Surrogate-model predictions

crystal  functional  remark  result
Ru2Si (001) grown on RbSmS2 (10-11)  surrogate r2SCAN+rVV10  this method failed a lab check: work of separation  work of interfacial separation 1.2 J m-2
Ge2As2Te5 (0001) grown on ScNbO4 (010)  surrogate r2SCAN+rVV10  -  work of interfacial separation 0.4 J m-2
P-62m TaN(11-20) on P4/mmm CuAu(110)  surrogate r2SCAN+rVV10  -  work of interfacial separation 1.6 J m-2
P4/mmm TaRu(110) on R-3m PtCoO2(01-12)  surrogate r2SCAN+rVV10  -  work of interfacial separation 3.9 J m-2
Nb (110)/N-terminated Ta2N (0001) (ε-Fe2N type) interface  surrogate r2SCAN+rVV10  this method has passed no lab check, and failed one on pairs that react  work of separation (WoS) 4.8 J m-2
In (001) grown on NiF2 (100)  surrogate r2SCAN+rVV10  this method failed a lab check: work of separation  work of interfacial separation 0.4 J m-2
YB2 (11-20) grown on NdZn (110)  surrogate r2SCAN+rVV10  -  work of interfacial separation 2.3 J m-2
IrO2 (101) grown on InS (010)  surrogate r2SCAN+rVV10  this method failed a lab check: work of separation  work of interfacial separation 2 J m-2
BaZnO2 (10-12) grown on monoclinic Ga2O3 (100)  surrogate r2SCAN+rVV10  -  work of interfacial separation 1.1 J m-2
Cd (0001)/Ti-terminated TiB2 (0001) (aluminium diboride type) interface  surrogate r2SCAN+rVV10  this method has passed no lab check, and failed one on pairs that react  work of separation (WoS) 3.2 J m-2
Cu (100) grown on Y2Si2O7 (110)  surrogate r2SCAN+rVV10  this method failed a lab check: work of separation  work of interfacial separation 1 J m-2
Ni2In3 (0001) grown on Ti6Ge5 (011)  surrogate r2SCAN+rVV10  -  work of interfacial separation 2.4 J m-2